Surrogate-model predictions

{"formula": "P-6m2 LiPd(10-10) on P-3m1 SrMg2Sb2(0001)", "xc": "estimated r2SCAN+rVV10", "remark": "this method failed a lab check: work of separation", "interfacial work of separation [J/m2]": 1.92}
{"formula": "monoclinic molybdenum dioxide (010) on Zr₂N₂S(0001)", "xc": "estimated r2SCAN+rVV10", "remark": "this method failed a lab check: work of separation", "interfacial work of separation [J/m2]": 1.14}
{"formula": "Pna21 MgSiN2(010) on 4H SiC(11-20)", "xc": "estimated r2SCAN+rVV10", "interfacial work of separation [J/m2]": 4.17}
{"formula": "P6/mmm NbB2(0001) on Fm-3m DyH2(111)", "xc": "estimated r2SCAN+rVV10", "interfacial work of separation [J/m2]": 3.25}